{"compound": "Li2SbOF5", "space_group": "C2", "method": "ML-r2SCAN", "predicted band gap [eV]": 4.63}
{"compound": "Mn3RhN", "space_group": "P-4m2", "method": "ML-PBEsol", "predicted band gap [eV]": 0.00}
{"compound": "1L-BiOCl in contact with Ni (111)", "method": "ML-r²SCAN+rVV10 with HSE06 band edges", "remark": "this method failed a lab check", "Schottky barrier Φ_n [eV]": -0.33}
{"compound": "Ir2Rh3Sn3 intermetallic", "space_group": "Immm", "method": "ML-r2SCAN", "predicted band gap [eV]": 0.00}
{"compound": "NaPb2LaSnSe5", "space_group": "P1", "method": "ML-r2SCAN", "remark": "without LO-TO splitting", "top zone-centre optical mode [1/cm]": 175}
{"compound": "scheelite RbRuO4", "method": "ML-r2SCAN", "remark": "without LO-TO splitting", "top zone-centre optical mode [1/cm]": 923}
{"compound": "sodium niobium oxide (Na13Nb4O17)", "space_group": "P-1", "method": "ML-PBEsol", "modulus of rigidity (G) [GPa]": 34.2}
{"compound": "Ga14TcSiN16", "space_group": "Cm", "system": "(31-1) surface", "method": "ML-r2SCAN", "specific surface energy [J/m^2]": 1.70}
{"compound": "Yb2Mn3Fe3P6O26", "space_group": "P21", "method": "ML-r²SCAN+U", "m_h* [m0]": 9.4}
{"compound": "Ca2Rh2Al3 intermetallic", "space_group": "C2/m", "method": "ML-r2SCAN", "predicted band gap [eV]": 0.00}
{"compound": "barium chromate(V) (Ba3Cr2O8)", "space_group": "R-3m", "system": "(01-15) surface plane", "method": "ML-r2SCAN", "work function [eV]": 3.61}
{"compound": "orthorhombic Ag2BaSnS4 (001)/cubic Cs2TeCl6 (100) interface, lattice match 3", "method": "ML-r²SCAN+rVV10 with HSE06 band edges", "VBO (Ag2BaSnS4 − Cs2TeCl6) [eV]": 1.37}